Rough figures, taken from calculations and perturbed at random.

The table lists the approximate r2SCAN meta-GGA highest saddle-point energy for solute jumps for vacancy-mediated zirconium diffusion on the titanium sublattice in titanium (#194, hcp) as about 0.16 eV.
The approximate r2SCAN meta-GGA data give the highest saddle-point energy for solute jumps for vacancy-mediated sulfur diffusion on the oxygen sublattice in aluminum(III) oxide (#12, θ-phase, q = +2) as 1.09 eV.
Density functional theory with approximate r2SCAN meta-GGA puts the highest saddle-point energy for solute jumps for vacancy-mediated calcium diffusion on the indium sublattice in diindium trioxide (#206, bixbyite, q = -4) (remark: The guest and the vacancy have formal charges of one sign, so they may repel, and be kept together only by the definition) at 1.52 eV.
For the highest saddle-point energy for solute jumps of vacancy-mediated aluminum diffusion on the zirconium sublattice in zirconium(III) nitride (#225, rock-salt) (remark: The lowest form has the vacancy as far from the guest as the definition allows, so they may repel, and be kept together only by the definition), approximate r2SCAN meta-GGA yields about 2.31 eV.
